Machine-learning estimates, not calculations

film of cubic PdCu$_{3}$(111) on hexagonal Ti$_{2}$AlC(0001) by ML-estimated r²SCAN+rVV10 => separation work 4.38 J/m2
P63/mcm Hf5Si3(0001) on P-6m2 ZrTe(11-20) by ML-estimated r²SCAN+rVV10 => separation work 2.82 J/m2